La<sub>2</sub>BeZrN<sub>4</sub> in P1, No. 1 / ML-r²SCAN+rVV10 / density 6.09 g/cm3
RhSbAl2 in P4/mmm / ML-DFT (r2SCAN) / E<sub>coh</sub> (SOC) 4.16 eV/atom
Cd<sub>2</sub>GaB in P6<sub>2</sub>22, No. 180 / ML-DFT (r2SCAN) / maximum Drude plasma frequency 5.29 eV
Ba2CePuO6 in P21/c / ML-DFT (r2SCAN) / predicted min. direct gap 1.09 eV